Calculated results with some random noise added

[approximate HSE06] theta-Al2O3 [C2/m], Ga on Al's site next to Ga on Al's site (remark: some electrons of Ga_Al–Ga_Al(-2) may be the host's own; the host may rearrange around Ga_Al–Ga_Al(-2)): (0/2−) level relative to the valence band maximum = 6.11 eV
[approximate HSE06] hafnium zirconate (HfZrO4) [Pc], La–Sc defect pair (La_Zr–Sc_Hf), long-range-ordered alloy (remark: the host may rearrange around La_Zr–Sc_Hf(+2); the host may rearrange around La_Zr–Sc_Hf(+1)): (2+/+) level relative to the valence band maximum = 0.99 eV